Surrogate-model predictions for possibly hypothetical materials (not calculations):

With ML-DFT (r2SCAN), we obtain for the (110) surface of C5H5ON3 in P-1 an ionization potential of 6.03 eV.
Calculations on the YBO3(101) surface in Pnma with ML-DFT (r2SCAN) yield an ionization potential of 6.26 eV.
With ML-DFT (r2SCAN), we obtain for the (101) surface of MgAl2GeN4 in I-42m an ionization potential of 4.83 eV.
With ML-r2SCAN+U, we obtain for the MgFeYO4(110) surface in P4_122 an ionization potential of 4.85 eV.
Calculations on the LiBiS2(010) surface in Fdd2 with ML-DFT (r2SCAN) yield an ionization potential of 5.25 eV.
With ML-DFT (r2SCAN), we obtain for the CaGe2B2O8(100) surface in Pnma an ionization potential of 7.25 eV.
Calculations on the Ta2Co2InSb(110) surface in I-42d with ML-DFT (r2SCAN) yield an ionization potential of 4.43 eV.
Calculations on the InCl(011) surface in Cmcm with ML-r2SCAN+rVV10 yield an ionization potential of 5.08 eV.
Calculations on the SmGdSeO2(10-12) surface in P-6m2 with ML-DFT (r2SCAN) (remark: 4f levels left out) yield an ionization potential of 4.29 eV.
With ML-DFT (r2SCAN), we obtain for the YCuTeS(001) surface in P2_1/c an ionization potential of 5.13 eV.
Calculations on the Rb2Te(011) surface in Pnma with ML-DFT (r2SCAN) yield an ionization potential of 3.08 eV.
With ML-DFT (r2SCAN), we obtain for the (10-1) surface of NbZn7O16 in Immm an ionization potential of 5.59 eV.
With ML-DFT (r2SCAN), we obtain for the (103) facet of YO(NO3) in I-4 an ionization potential of 7.47 eV.
With ML-DFT (r2SCAN), we obtain for the ordered Hf0.875Ti0.125O2(001) surface in P-4m2 an ionization potential of 7.54 eV.
With ML-DFT (r2SCAN), we obtain for the (110) surface of Sr3Al2Si3O12 in Ia-3d an ionization potential of 5.40 eV.
Calculations on the LuGa3O6(100) surface in P-1 with ML-DFT (r2SCAN) yield an ionization potential of 7.03 eV.
Calculations on the (110) surface of PdPtSe2 in I4122 with ML-DFT (r2SCAN) yield an ionization potential of 5.54 eV.
With ML-r2SCAN+D4, we obtain for the (001) surface of Na6V5InCu6O20 in C2/c an ionization potential of 4.45 eV.
Calculations on the Sc6IrO12(11-20) surface in R-3 with ML-DFT (r2SCAN) yield an ionization potential of 5.03 eV.
With ML-DFT (r2SCAN), we obtain for the (100) surface of YGaP4 in P21/m an ionization potential of 4.57 eV.
With ML-r2SCAN+rVV10, we obtain for the (001) surface of BiRuS in Pbca an ionization potential of 4.70 eV.
With ML-DFT (r2SCAN), we obtain for the Mn4Ta2O9(0001) surface in P-3c1 an ionization potential of 4.06 eV.
Calculations on the (111) surface of Y5Al3Ti3O18 in C2/m with ML-DFT (r2SCAN) yield an ionization potential of 6.42 eV.
With ML-DFT (r2SCAN), we obtain for the NiAl2O4(11-1) surface in Pc an ionization potential of 5.27 eV.
Calculations on the Sr2ZnO3(100) surface in Cmc2_1 with ML-DFT (r2SCAN) yield an ionization potential of 3.50 eV.
Calculations on the (100) surface of MgSiO3 in C2/m with ML-DFT (PBEsol) yield an ionization potential of 7.04 eV.
Calculations on the ordered Na0.5Li0.5BC(332) surface in P4/mcc with ML-DFT (r2SCAN) yield an ionization potential of 2.71 eV.
Calculations on the PbPtSe(210) surface in P2_13 with ML-DFT (r2SCAN) yield an ionization potential of 4.62 eV.
With ML-DFT (r2SCAN), we obtain for the Mg2SnO4(110) surface in Cmmm an ionization potential of 6.08 eV.
Calculations on the Nd3Au3Bi4(110) surface in I-43d with ML-DFT (r2SCAN) (remark: 4f levels left out) yield an ionization potential of 4.43 eV.
With ML-r2SCAN+rVV10, we obtain for the KBeP(001) surface in P4/nmm an ionization potential of 1.28 eV.
Calculations on the Po2O3F2(001) surface in P-1 with ML-r2SCAN+rVV10 yield an ionization potential of 7.41 eV.